Surrogate-model predictions

cubic ThN(100) on a hexagonal TaB2(10-11) substrate
functional: surrogate r²SCAN+rVV10
work of separation: 2.2 J m-2

fluorite-type NiSi2(110) on a monoclinic HfSe3(10-1) substrate
functional: surrogate r²SCAN+rVV10
remark: this method failed a lab check: work of separation
work of separation: 0.7 J m-2